Values estimated by a neural network for known or invented materials (not calculations)

Q: What does ML-r2SCAN+rVV10 give for the AgCSeO3F3 bilayer (remark: this method failed a lab check)?
A: The reversible work of separation per unit interface area is 0.191 J/m2.

Task: estimate the ML-r2SCAN+rVV10 result for bilayer CSe (remark: this method failed a lab check).
Answer: reversible work of separation per unit interface area 0.247 J/m2

Task: estimate the ML-r2SCAN+rVV10 result for the Sc2TeCl2 bilayer (remark: this method failed a lab check).
Answer: reversible work of separation per unit interface area 0.230 J/m2

Q: What does ML-r2SCAN+rVV10 give for the CrOCl bilayer (remark: this method failed a lab check)?
A: The reversible work of separation per unit interface area is 0.238 J/m2.

Task: estimate the ML-r2SCAN+rVV10 result for the FeSb2S4 bilayer (remark: this method failed a lab check).
Answer: reversible work of separation per unit interface area 0.329 J/m2

Task: estimate the ML-r2SCAN+rVV10 result for bilayer Sn2Bi2S5 (remark: this method failed a lab check).
Answer: reversible work of separation per unit interface area 0.293 J/m2

Task: estimate the ML-r2SCAN+rVV10 result for the RhVTe4 bilayer (remark: this method failed a lab check).
Answer: reversible work of separation per unit interface area 0.425 J/m2

Q: What does ML-r2SCAN+rVV10 give for the Sb2Se2O bilayer (remark: this method failed a lab check)?
A: The reversible work of separation per unit interface area is 0.327 J/m2.

Task: estimate the ML-r2SCAN+rVV10 result for bilayer SnNbSe4 (remark: this method failed a lab check).
Answer: reversible work of separation per unit interface area 0.327 J/m2

Q: What does ML-r2SCAN+rVV10 give for the CuGa6N6H4O2 bilayer (remark: this method failed a lab check)?
A: The reversible work of separation per unit interface area is 0.427 J/m2.

Task: estimate the ML-r2SCAN+rVV10 result for the NbCoTe2 bilayer (remark: this method failed a lab check).
Answer: reversible work of separation per unit interface area 0.372 J/m2

Q: What does ML-r2SCAN+rVV10 give for the CuTe2Cl bilayer (remark: this method failed a lab check)?
A: The reversible work of separation per unit interface area is 0.329 J/m2.